Machine-learning estimates, not calculations

With ML-predicted r2SCAN+rVV10, we obtain for rhombohedral LaAlO3(10-14) on Sr3BiN(110) a work of separation of 1.03 J/m².